These calculated values have been blurred a little, so none is exact

Crystal	Space group	System	Method	Binding energy (positive if they attract) (between neutral defects) [eV]
2H-WS2	P63/mmc	vacancy of W next to a vacancy of W	approximate HSE06	2.84